Within ML-r²SCAN+rVV10 with HSE06 band edges, ZrS3 monolayer supported on Sn(100) (remark: this method failed a lab check) is found to have a ΦBn of 0.11 eV.